Approximate values from a learned model for possibly hypothetical materials.

[ML-DFT-r2SCAN] scandium borate [P2_1/c, no. 14], temperature: 300: directionally averaged lattice thermal conductivity κl at 300 K for a monoisotopic composition (Peierls–Boltzmann equation, r2SCAN) = 6.2 W m-1 K-1
[ML-r2SCAN+rVV10] AlSiS3 [P-31m], at 300 K: κ_lat without phonon-isotope scattering = 13.3 W m-1 K-1